Machine-learning estimates for possibly hypothetical materials.

ML-r2SCAN+rVV10, quasi-harmonic to first order gives RbCdInP2 (C2/m) an average linear CTE at 300 K (r2SCAN) of 14.1 10⁻⁶/K.

ML-r2SCAN+rVV10 with HSE06 band edges gives P-3m1 SrMg2As2(0001) on F-43m ZnS(110), fit 2 a valence band offset ΔEv (positive if lower in the substrate) of 1.11 eV.

ML-r2SCAN meta-GGA gives orthorhombic Y₄IrSe₃ (Cmmm) a compression modulus of 74 GPa.

ML-r2SCAN with hybrid band edges gives a-Ta₀.₆Zr₀.₄O₂.₃ on top of 4H-SiC (remark: a learned potential made the glass; this method failed a lab check) a conduction band offset ΔEc (positive if lower in the semiconductor) of 0.33 eV.

ML-r2SCAN+rVV10 predicts that amorphous Si23P28Te34S15 (remark: a learned potential made the glass) has a density ρ of 3.65 g/cc.

ML-r2SCAN meta-GGA gives the (131̄) monoclinic TlAg₇Ga₈O₁₆ surface (C2/m) an E_surf of 0.77 J/m^2.

ML-r2SCAN meta-GGA gives the (110) tetragonal Ta₂InN₂ surface (I4/mmm) a work function φ of 3.78 eV.

ML-r2SCAN+U and HSE06 predicts that Mn3Cr3O8 (C2/m) has a static k value of 10.0.

ML-HSE06 + SOC predicts that the junction between InₓGa₁₋ₓN (x = 0.125) and InₓAl₁₋ₓN (x = 0.3125) grown on GaN(0001) (remark: this method failed a lab check) has a valence band offset ΔEv (positive if lower in the second layer) of 0.16 eV.

ML-r2SCAN with HSE06's shift gives amorphous Sb50Ge10Se40 (remark: a learned potential made the glass; this method failed a lab check) a predicted optical gap E_opt from Tauc extrapolation of 0.57 eV.

ML-r2SCAN+rVV10 predicts that tetragonal Sr₄InS₅ (I4) has a predicted bandgap energy of 0.00 eV.

ML-r2SCAN meta-GGA gives Ti5ZnPt4 (P4/mmm) a plasma energy ħω_p of 4.45 eV.

ML-HSE06 hybrid DFT gives trigonal LiCaGaF₆ (P3̄1c) a predicted bandgap energy of 9.22 eV.

ML-HSE06 hybrid DFT gives monoclinic Y₂Ni₂O₅ (C2/m) a predicted bandgap energy of 3.92 eV.

ML-r2SCAN meta-GGA predicts that Mg2Zn11 (Pm-3) has a shear modulus of elasticity of 45.2 GPa.

ML-HSE06 on a learned potential's paths predicts that zinc hopping between interstitial positions in tetragonal ZnCN₂ (I4̄2d) (ion charge: 2, path: the easiest) has a migration energy of 0.15 eV.

ML-HSE06 hybrid DFT predicts that orthorhombic Sr₂Sc₂Si₂O (Immm) has a predicted bandgap energy of 0.00 eV.

ML-r2SCAN meta-GGA gives hexagonal Ba₃LaAs₂O₉ (P6₃/mmc) a predicted bandgap energy of 0.00 eV.

ML-r2SCAN meta-GGA predicts that the (010) monoclinic Sr₂NiWO₆ surface (P2₁/c) has an adsorption energy E_ads of O at the r2SCAN level of 1.94 eV.

ML-SCAN gives monoclinic BaSc₂BeSi₄Rh₂W₂ (C2/m) a predicted bandgap energy of 0.00 eV.

ML-r2SCAN meta-GGA gives tetragonal ScMgHg (I4/mmm) a plasma energy ħω_p of 4.20 eV.

ML-r2SCAN meta-GGA gives monoclinic DyNb₂RhO₉ (P2/m) (remark: 4f levels left out) a predicted bandgap energy of 0.38 eV.

ML-r2SCAN meta-GGA predicts that the (101̄1) rhombohedral Ra₃B₃PN₂O₃ surface (R32) has an E_surf of 0.62 J/m^2.

ML-r2SCAN meta-GGA gives amorphous ZnO–In₂O₃–Al₂O₃ (85.7 mol% ZnO, 10.3 mol% In₂O₃, 4 mol% Al₂O₃) (remark: a learned potential made the glass) an εs of 12.8.

ML-r2SCAN with HSE06 band edges predicts that a vacancy on the aluminum sublattice in triclinic ordered In₀.₇₅Al₀.₂₅As (P1) (at the chemical potential limit most favorable to the defect) (remark: further charges may be stable) has a defect formation energy at mid-gap of 2.39 eV.

ML-r2SCAN meta-GGA predicts that Hf4Zr4In3 (Immm) has a predicted bandgap energy of 0.00 eV.

ML-r2SCAN+rVV10 with HSE06 band edges gives ScAlN₂(010) [wurtzite (10-10)] on AgGaTe₂(101) a valence band offset ΔEv (positive if lower in the substrate) of -1.24 eV.

ML-r2SCAN meta-GGA gives monoclinic CrGe₈W₃O₂₀ (P2₁/c) an effective mass (holes) of 7.5 m₀.

ML-r2SCAN+rVV10 with HSE06 band edges gives the BiOCl monolayer/TiTe₂ interface (remark: this method failed a lab check) an electron injection barrier of 0.31 eV.

ML-r2SCAN meta-GGA gives copper dissolved at low concentration in hexagonal Ru (P6₃/mmc) an E_sol relative to the pure solute element of 0.90 eV.

ML-r2SCAN meta-GGA gives the (111) cubic LaW₂ surface (Fd3̄m) an E_surf of 1.51 J/m^2.

ML-r2SCAN meta-GGA predicts that the (001) monoclinic Ti₂Nb₁₀Sn₃C₃S₂ surface (Pm) has a work function φ of 4.26 eV.